A fitted model's guesses:

With ML-r2SCAN meta-GGA, we obtain for Ca4P6O12Se (I-43m, no. 217) (T = 300 K) a κ_lat of 1.18 W m⁻¹ K⁻¹.
Calculations on Hg2SiSe4 (I-4) (at 300 K) with ML-r2SCAN+rVV10 yield a κ_lat of 0.95 W m⁻¹ K⁻¹.